Estimates, from a fitted model

For each compound: ML-estimated energy gap [eV]; ML-estimated formation enthalpy [eV/atom]; ML-estimated incompressibility [gigapascals]; ML-estimated Debye temperature [K]; ML-estimated thermal conductivity [W/(cm K)]
Ba0.98Sr0.02SO4 (Pnma, #62) 7.99 -2.55 57 306 0.0229
Ge0.09Si0.91C 2.85 -0.33 220 1052 1.29
AlC3SeBr5NO 3.33 -0.48 8 136 0.0104
ZnScO(BO3) 5.19 -2.96 170 607 0.063
Im-3 FeSb2S 0.30 -0.30 79 298 0.0410
CoZnSe2 (R-3m, #166) 1.50 -0.57 50 228 0.0342
BiEu2LaO6 2.55 -3.01 120 325 0.0223
CeOAsSe2 0.83 -1.74 60 228 0.0087